# A fitted model's guesses for materials that may not exist

Calculations on Sc(GeO3)Cl (Pnma) with ML-hybrid DFT (HSE06) yield an estimated band gap of 5.90 eV.
Calculations on orthorhombic Ba$_2$SnSe$_3$S (Immm, #71) with ML-hybrid DFT (HSE06) yield an estimated band gap of 0.44 eV.